ML-r2SCAN with HSE06 band edges predicts that HfC on SiGe(001) (remark: this method failed a lab check) has a Schottky barrier to the conduction band of 0.56 eV.
ML-r2SCAN+rVV10 predicts that amorphous hafnium zirconium aluminum silicon oxide (Zr/(Hf+Zr+Al+Si) = 0.23, Al/(Hf+Zr+Al+Si) = 0.12, Si/(Hf+Zr+Al+Si) = 0.06) (remark: a learned potential made the glass) has a modulus of elasticity in tension of 143 GPa.
ML-r2SCAN predicts that C2 Ti3 (Pnma, No. 62) (remark: without LO-TO splitting) has a maximum zone-center phonon frequency (no LO-TO splitting) of 677 cm-1.
ML-r2SCAN predicts that Lu3Mg2AlTi2O12 (I41/acd) (remark: without LO-TO splitting) has a maximum zone-center phonon frequency (no LO-TO splitting) of 840 cm-1.
ML-r2SCAN with HSE06's shift gives amorphous AlCaSiON (18.3 at.% Al, 14.7 at.% Ca, 12.8 at.% Si, 27.1 at.% O and 27.1 at.% N) (remark: a learned potential made the glass; this method failed a lab check) an estimated Tauc gap energy E_T of 4.46 eV.
ML-r2SCAN+rVV10 gives P42/nmc HgI2(001) on C2/c BiO2(100) (remark: this method failed a lab check) a work of separation of 0.22 J/m^2.
ML-r2SCAN+rVV10 predicts that Sr₂Si(100)/ZnGeN₂(010), coincidence cell 2 (remark: this method failed a lab check) has a work of separation of 1.73 J/m^2.
ML-r2SCAN gives Al2 Ba3 In1 O8 (C2/m, No. 12) (remark: without LO-TO splitting) a maximum zone-center phonon frequency (no LO-TO splitting) of 844 cm-1.
ML-PBEsol + SOC predicts that ZrTa3N4 (Pm-3m) has an electrical resistivity at 300 K of 17.2 micro-ohm cm.
ML-r2SCAN+rVV10 predicts that amorphous Te-Sb-Ge (38 at.% Sb and 17 at.% Ge, balance Te) (remark: a learned potential made the glass) has a modulus of elasticity in tension of 24.9 GPa.
ML-r2SCAN predicts that the (111) surface of Mg8TeS7 (F-43m) has a surface energy per unit area of 0.80 J/m^2.
ML-r2SCAN, quasi-harmonic to first order predicts that Cd1 Cr2 Ga2 O8 Zn1 (Fd3̄m, No. 227) has a direction-averaged linear expansion coefficient α_L(300 K) computed with the r2SCAN functional of 5.5 ppm/°C.
ML-HSE06 gives the (011̄5) face of Ag1 S3 Se1 Si2 (R3̄m, No. 166) (from the bulk band edges) an IP of 6.09 eV.
ML-r2SCAN gives Au4 Ca3 Ni4 (Immm, No. 71) a ΔE_f of -0.36 eV/atom.
ML-r2SCAN+rVV10 with HSE06 band edges predicts that the In(110)/LuNbO₄(110) interface (remark: this method failed a lab check) has a Schottky barrier to the conduction band of 1.55 eV.
ML-r2SCAN gives Na5 O6 Re1 (C2/m, No. 12) an estimated band gap E_g of 2.67 eV.